Surrogate-model predictions for known or invented materials (not calculations):

## Ba4SrSn11O16 (Pm)
ML-r2SCAN meta-GGA results
shear modulus G: 20.5 GPa